Estimated by a model fitted to DFT

Compound & Space group & Case & Theory & Result \\
\hline
zinc-blende GaAs & F-43m & complex of scandium replacing a gallium atom and substitutional tellurium on the arsenic sublattice & ML-predicted HSE06 & neutral-state association energy 0.09 eV \\
monoclinic HfO2 & - & substitutional rhenium on the hafnium sublattice next to a H_i interstitial & surrogate HSE06 & fixed-charge binding energy (q = +4) -0.56 eV \\
α-quartz SiO2 & - & C on Si's site next to Sb on Si's site & ML-predicted HSE06 & binding energy (positive if they attract) (C_Si(0) + Sb_Si(+1) → C_Si–Sb_Si(+1)) 0.58 eV \\
bixbyite In2O3 & Ia-3 & F_O substitutional defect paired with Lu occupying one In site at nearest-neighbour distance & surrogate HSE06 & binding energy (positive if they attract) (between neutral defects) 0.06 eV \\
wurtzite GaN & P63mc & nearest-neighbor pair of a Mo atom occupying a Ga site and C in place of one Ga atom & surrogate HSE06 & neutral complex dissociation energy 0.87 eV \\
wurtzite AlN & - & nearest-neighbor pair of a P atom occupying a N site and B at an Al site & ML-HSE06 & Fermi-level-dependent binding energy at the valence band's top 2.09 eV \\
α-Al2O3 & - & nearest-neighbor pair of a Zn_Al substitution and calcium at an aluminum site & ML-estimated HSE06 & binding energy of the +1 complex 0.61 eV \\
beta-Ga2O3 & C2/m & S on O's site next to interstitial O & estimated HSE06 & binding energy of the complex formed via S_O(0) + O_i(0) → S_O–O_i(0) 0.58 eV \\
zinc-blende GaP & F-43m & N-on-P substitution next to an interstitial Fe atom & surrogate HSE06 & stabilization energy of the pair in N_P(0) + Fe_i(0) → N_P–Fe_i(0) 0.2 eV \\
quartz-type GeO2 & - & 1NN complex of S substituting for O with substitutional Ta on the Ge site & surrogate HSE06 & binding energy (Fermi level at the host's own trapped hole's level) -0.9 eV \\
HfZrO4 & Pc & one O atom in an interstitial position with Sc occupying one Hf site as its nearest neighbour, an ordered alloy & surrogate HSE06 & fixed-charge binding energy for Sc_Hf(-1) + O_i(+2) → Sc_Hf–O_i(+1) 0.82 eV \\
wurtzite BeO & P63mc & Cu interstitial adjacent to substitutional F on the O site & ML-predicted HSE06 & binding energy of the neutral pair 3.32 eV \\